1. BiS3Y in R3c: ML-r²SCAN highest polar longitudinal frequency 319 cm-1
2. Ba2Sb2Te5 in P2_1/c: ML-r2SCAN+rVV10 and r2SCAN highest polar longitudinal frequency 175 cm-1
3. NiMnSeO6 in P42nm: ML-r2SCAN+U and HSE06 highest polar longitudinal frequency 781 cm-1
4. AlInMgS6Si in P3_1: ML-r²SCAN highest polar longitudinal frequency 594 cm-1
5. GeLi2N2 in I-42d: ML-r²SCAN highest polar longitudinal frequency 800 cm-1
6. AgIO4Pb4 in P4/n: ML-r2SCAN+rVV10 and r2SCAN highest polar longitudinal frequency 538 cm-1
7. Ag2CuZnH6 in P21/c: ML-r2SCAN and HSE06 highest polar longitudinal frequency 1844 cm-1
8. PdSnTi in F-43m: ML-r²SCAN highest polar longitudinal frequency 245 cm-1
9. ErS2Tl in R-3m: ML-r2SCAN+rVV10 and r2SCAN highest polar longitudinal frequency 297 cm-1
10. B2NaO4 in C2/c: ML-r2SCAN+U and HSE06 highest polar longitudinal frequency 1464 cm-1
11. AlIO in Pmmn: ML-r2SCAN+U+rVV10 and HSE06 highest polar longitudinal frequency 740 cm-1
12. C8H16CuN8Pt in P-1: ML-r²SCAN highest polar longitudinal frequency 3481 cm-1
13. F7LaZr in P2_1: ML-r²SCAN highest polar longitudinal frequency 628 cm-1
14. Bi8O28Si7Zr in Cm: ML-r²SCAN highest polar longitudinal frequency 1099 cm-1
15. Cs4F12KNaY2 in C2: ML-r2SCAN+U and HSE06 highest polar longitudinal frequency 491 cm-1
16. Se2Sr3Te4VY in Pc: ML-r2SCAN and r2SCAN+rVV10 highest polar longitudinal frequency 241 cm-1
17. Cl2Cr2OSe2Sr2 in C2: ML-r2SCAN+U and HSE06 highest polar longitudinal frequency 592 cm-1
18. B2Ca2Ge2O15Ti3 in C2/c: ML-r²SCAN highest polar longitudinal frequency 1161 cm-1
19. ScSe3Sn in R-3: ML-r2SCAN+rVV10 and r2SCAN highest polar longitudinal frequency 283 cm-1
20. GeO4Ti in I4_1/a: ML-r²SCAN highest polar longitudinal frequency 852 cm-1
21. GaO6Ra3Rh in R-3c: ML-r²SCAN highest polar longitudinal frequency 582 cm-1
22. F5Fr2Mn in P4/mmm: ML-r2SCAN+U and HSE06 highest polar longitudinal frequency 586 cm-1
23. BaMgOTe in P6_3mc: ML-r2SCAN+rVV10 and r2SCAN highest polar longitudinal frequency 610 cm-1
24. Ag4HgRu2S7 in Cc: ML-r²SCAN highest polar longitudinal frequency 410 cm-1
25. Cr3GaMn2O8 in R-3m: ML-r2SCAN+U highest polar longitudinal frequency 691 cm-1
26. SSn2Te in P2_1/m: ML-r2SCAN+rVV10 and r2SCAN highest polar longitudinal frequency 270 cm-1
27. AsCa9N7Sr3 in C2/c: ML-r2SCAN+rVV10 and r2SCAN highest polar longitudinal frequency 551 cm-1
28. Gd2O6TiZn in P2_1: ML-r²SCAN highest polar longitudinal frequency 738 cm-1
29. Al6Mg4O12S in I-43m: ML-r²SCAN highest polar longitudinal frequency 903 cm-1
30. Ca3SnTe4 in P4/mmm: ML-r2SCAN and r2SCAN+rVV10 highest polar longitudinal frequency 205 cm-1
31. GeHfO4 in Cc: ML-r²SCAN highest polar longitudinal frequency 859 cm-1
32. CaLi2V4O12 in P4/nbm: ML-r²SCAN highest polar longitudinal frequency 1041 cm-1